compound & symmetry & theory & remark & maximum zone-center phonon frequency (no LO-TO splitting) [cm-1] \\
\hline
BaHPTe3·H2Te & P2_1/c & ML-r2SCAN+rVV10 & without LO-TO splitting & 2273 \\
Cu4Sb3Se8Tm & C2/c & ML-HSEsol & without LO-TO splitting & 223 \\
InOPY & R-3m & ML-r2SCAN & without LO-TO splitting & 450 \\
CaHgSe2 & P-4m2 & ML-r2SCAN+rVV10 & without LO-TO splitting & 227 \\
SSeSr2 & P4/nmm & ML-r2SCAN+rVV10 & without LO-TO splitting & 234 \\
KLi10Nb8O28Si & I-4 & ML-r2SCAN & without LO-TO splitting & 885 \\
Cl2MoO2 & Pmc2_1 & ML-r2SCAN+rVV10 & without LO-TO splitting & 973 \\
AgGaSSe & Cc & ML-r2SCAN & without LO-TO splitting & 344 \\
Co2Cr2OSe & P4/nmm & ML-r2SCAN & without LO-TO splitting & 480 \\
ZnHfTa2O8 & C2/c & ML-r2SCAN & without LO-TO splitting & 855 \\
NiO3Te & R-3 & ML-r2SCAN+U & without LO-TO splitting & 731 \\